Estimated by a model fitted to DFT

With ML-estimated r²SCAN+rVV10, we obtain for Sr2SnS4 (010)/CuGaTe2 (110) a work of separation of 0.64 J/m².

With ML-estimated r²SCAN+rVV10, we obtain for P4/mbm Ta3B2(100) on Fm-3m PmPo(100) a work of separation of 2.36 J/m².

With ML-estimated r²SCAN+rVV10, we obtain for Y3Ge4 (001)/MoN (10-11) a work of separation of 3.07 J/m².

With ML-estimated r²SCAN+rVV10, we obtain for TaO2 (100)/Cs2P3 (001) (remark: this method failed a lab check: work of separation) a work of separation of 0.41 J/m².

Calculations on RbAlF4 (001)/CdUO4 (010) with ML-estimated r²SCAN+rVV10 yield a work of separation of 0.2 J/m².

With ML-estimated r²SCAN+rVV10, we obtain for LaSF (001)/SrBi2Ta2O9 (100) a work of separation of 1.11 J/m².

With ML-estimated r²SCAN+rVV10, we obtain for Cu2GeS3 (010)/CsAu (110) a work of separation of 0.94 J/m².

Calculations on MoN (10-10)/NiB (010) with ML-estimated r²SCAN+rVV10 yield a work of separation of 3.1 J/m².

With ML-estimated r²SCAN+rVV10, we obtain for I41md NbP(001) on I4/mcm Hf2Ge(101) a work of separation of 4.05 J/m².

With ML-estimated r²SCAN+rVV10, we obtain for TaNi2 (001)/Ni (110) a work of separation of 4.29 J/m².

Calculations on AlInAs2 (100) [zincblende (110)]/tetragonal GeO2 (110) with ML-estimated r²SCAN+rVV10 yield a work of separation of 0.85 J/m².

With ML-estimated r²SCAN+rVV10, we obtain for LaZn (110)/Ir (111) a work of separation of 4.03 J/m².

With ML-estimated r²SCAN+rVV10, we obtain for Pnma SrNbO3(100) on Fm-3m Pt(110) a work of separation of 4.05 J/m².

Calculations on Cmcm Y3Ge4(001) on P-6m2 TaN(10-11) with ML-estimated r²SCAN+rVV10 yield a work of separation of 3.21 J/m².

With ML-estimated r²SCAN+rVV10, we obtain for Ir2P (100)/NbC (100) a work of separation of 3.99 J/m².

With ML-estimated r²SCAN+rVV10, we obtain for I4/mcm Hf2Si(101) on I4/mmm TiH2(101) a work of separation of 2.37 J/m².

With ML-estimated r²SCAN+rVV10, we obtain for MoGe2 (001)/Nb2Se (100) a work of separation of 2.52 J/m².

Calculations on Im-3m Na(110) on R-3m SrZrN2(10-14) with ML-estimated r²SCAN+rVV10 (remark: this method failed a lab check: work of separation) yield a work of separation of 0.49 J/m².

With ML-estimated r²SCAN+rVV10, we obtain for Nb3Se4 (11-20)/TaAs (001) a work of separation of 2.06 J/m².

With ML-estimated r²SCAN+rVV10, we obtain for LaGa2 (10-11)/PtTe2 (0001) a work of separation of 1.05 J/m².

Calculations on ErMg (111)/SrCN2 (11-20) with ML-estimated r²SCAN+rVV10 (remark: this method failed a lab check: work of separation) yield a work of separation of 1.28 J/m².

With ML-estimated r²SCAN+rVV10, we obtain for TiRe (111)/AuSn4 (001) a work of separation of 3.44 J/m².

Calculations on Fm-3m NdSb(100) on Cmcm TaB(111) with ML-estimated r²SCAN+rVV10 yield a work of separation of 2.09 J/m².

With ML-estimated r²SCAN+rVV10, we obtain for La2Zr2O7 (110)/ErNiSb (110) a work of separation of 0.96 J/m².

With ML-estimated r²SCAN+rVV10, we obtain for P-6m2 LiPd(0001) on P63/mmc MoS2(0001) (remark: this method failed a lab check: work of separation) a work of separation of 1.68 J/m².

Calculations on Nb3B2 (111)/TiO2 (101) (P42/mnm) with ML-estimated r²SCAN+rVV10 (remark: this method failed a lab check: work of separation) yield a work of separation of 3.15 J/m².

With ML-estimated r²SCAN+rVV10, we obtain for Pt5Se4 (001)/TaNi2 (001) a work of separation of 2.58 J/m².

Calculations on Pm-3m CsAu(100) on I-4 ZnGa2Te4(100) with ML-estimated r²SCAN+rVV10 yield a work of separation of 1 J/m².

With ML-estimated r²SCAN+rVV10, we obtain for TaN (10-11) (P-62m)/MnIr (112) a work of separation of 3.31 J/m².

Calculations on R-3m CuRhO2(01-12) on P212121 BaGeO3(001) with ML-estimated r²SCAN+rVV10 yield a work of separation of 1.37 J/m².

With ML-estimated r²SCAN+rVV10, we obtain for PdSb2 (110)/IrO2 (100) a work of separation of 1.94 J/m².

Calculations on Ni3Si (110)/Ni3Ge (110) with ML-estimated r²SCAN+rVV10 yield a work of separation of 5.76 J/m².